Properties predicted by machine learning (not first-principles results):

ML-r2SCAN+rVV10 run on CuMg15S16 (I4/mmm, #139), single Mg ↔ Cu site swap, charge: 0 finished: energy to exchange two nearby atoms = -0.2 eV
ML-r2SCAN run on VCr3Si (R3m, #160), single Si ↔ Cr site swap, charge: 0 finished: energy to exchange two nearby atoms = 1.5 eV
ML-r2SCAN run on NiGa2S4 (I-4, #82), single Ni ↔ Ga site swap, charge: 0 finished: energy to exchange two nearby atoms = 1.0 eV
ML-r2SCAN run on ordered Co2Si0.75Ge0.25 (P63/mmc, #194), single Co ↔ Si site swap, charge: 0 finished: energy to exchange two nearby atoms = 0.7 eV
ML-r2SCAN run on Ra2ScNbO6 (C2/m), Sc and Nb on each other's sites, charge: 0 finished: energy to exchange two nearby atoms = 0.7 eV
ML-r2SCAN run on CaCN2 (R-3m, #166), single C ↔ N site swap, charge: 0 finished: energy to exchange two nearby atoms = 3.0 eV
ML-r2SCAN run on Cs2NbF7 (C2/c, #15), single Nb ↔ Cs site swap, charge: 0 finished: energy to exchange two nearby atoms = 4.5 eV
ML-r2SCAN run on Cu2SnGe2 (P-4c2), Ge and Cu on each other's sites, charge: 0 finished: energy to exchange two nearby atoms = 1.1 eV
ML-r2SCAN+rVV10 run on LaBi3S6 (P21/m), Bi and La on each other's sites, charge: 0 finished: energy to exchange two nearby atoms = 0.2 eV
ML-r2SCAN run on TaCu3 (Pm-3m), Cu and Ta on each other's sites, charge: 0 finished: energy to exchange two nearby atoms = 1.1 eV
ML-r2SCAN run on NiGeTe (P21/c, #14), single Ni ↔ Ge site swap, charge: 0 finished: energy to exchange two nearby atoms = 2.3 eV
ML-r2SCAN run on SbTeSe (P-1, #2), single Sb ↔ Te site swap, charge: 0 finished: energy to exchange two nearby atoms = 0.6 eV
ML-r2SCAN run on Ni2AsB2 (Cmmm, #65), single As ↔ Ni site swap, charge: 0 finished: energy to exchange two nearby atoms = 2.9 eV
ML-r2SCAN+rVV10 run on LaSbS3 (R3m, #160), single La ↔ Sb site swap, charge: 0 finished: energy to exchange two nearby atoms = -0.1 eV
ML-r2SCAN run on Ag2B3Pt3Rh2Au2 (P-3m1, #164), single Au ↔ Pt site swap, charge: 0 finished: energy to exchange two nearby atoms = 0.4 eV
ML-r2SCAN+rVV10 run on Sb4GeTe7 (C222, #21), single Sb ↔ Ge site swap, charge: 0 finished: energy to exchange two nearby atoms = 0.0 eV
ML-r2SCAN run on Mg2TiIr3 (Cmmm, #65), single Ir ↔ Mg site swap, charge: 0 finished: energy to exchange two nearby atoms = 2.4 eV
ML-r2SCAN run on ordered Sn0.7Ge0.3 (P-3, #147), single Ge ↔ Sn site swap, charge: 0 finished: energy to exchange two nearby atoms = -0.1 eV
ML-r2SCAN run on C2H6AuO2PS2 (P-1, #2), single H ↔ P site swap, charge: 0 finished: energy to exchange two nearby atoms = 3.6 eV
ML-r2SCAN run on Ta3Co2Ag3 (Cmcm, #63), single Co ↔ Ag site swap, charge: 0 finished: energy to exchange two nearby atoms = 0.4 eV
ML-r2SCAN run on Pd5Ge2 (C2/c, #15), single Pd ↔ Ge site swap, charge: 0 finished: energy to exchange two nearby atoms = 1.6 eV
ML-r2SCAN run on TiPt3O8 (Immm, #71), single Pt ↔ Ti site swap, charge: 0 finished: energy to exchange two nearby atoms = -0.1 eV
ML-r2SCAN run on NaFePt2 (Pnma), Pt and Fe on each other's sites, charge: 0 finished: energy to exchange two nearby atoms = 0.7 eV
ML-r2SCAN run on AgGe (Pnma, #62), single Ag ↔ Ge site swap, charge: 0 finished: energy to exchange two nearby atoms = 0.5 eV
ML-r2SCAN run on Ti2ON2 (I4/mmm, #139), single N ↔ O site swap, charge: 0 finished: energy to exchange two nearby atoms = 0.9 eV
ML-r2SCAN run on Mg3Sb2O8 (P21/c), Mg and Sb on each other's sites, charge: 0 finished: energy to exchange two nearby atoms = 2.7 eV
ML-r2SCAN run on In2SiO5 (Pnma, #62), single In ↔ Si site swap, charge: 0 finished: energy to exchange two nearby atoms = 4.1 eV
ML-r2SCAN run on GeP2 (Pa-3, #205), single P ↔ Ge site swap, charge: 0 finished: energy to exchange two nearby atoms = 1.0 eV
ML-r2SCAN run on Cu2ZrS3 (C2/m, #12), single Cu ↔ Zr site swap, charge: 0 finished: energy to exchange two nearby atoms = 1.9 eV
ML-r2SCAN+rVV10 run on MgTe (R3m), Mg and Te on each other's sites, charge: 0 finished: energy to exchange two nearby atoms = 7.3 eV
ML-r2SCAN run on PtCeO3 (Cmcm, #63), single Pt ↔ Ce site swap, charge: 0 finished: energy to exchange two nearby atoms = 4.1 eV
ML-r2SCAN run on Ti3B2 (Cmcm, #63), single Ti ↔ B site swap, charge: 0 finished: energy to exchange two nearby atoms = 4.8 eV